According to ML-r2SCAN, orthorhombic Zn2Pt6Ni (Fmmm) has a plasma frequency of 5.7 eV.
At the ML-HSE06 level, the (001) surface of Cs4H2S (I-42d) (from the bulk band edges) shows an ionization energy of 3.5 eV.
At the ML-r2SCAN+U level, rhombohedral Ni3UBaO8 (R-3m) shows an estimated band gap of 0.1 eV.
At the ML-r2SCAN+rVV10 level, the (001) surface plane of monoclinic Sn4B2HO7 (C2) shows a surface energy of 0.3 J/m².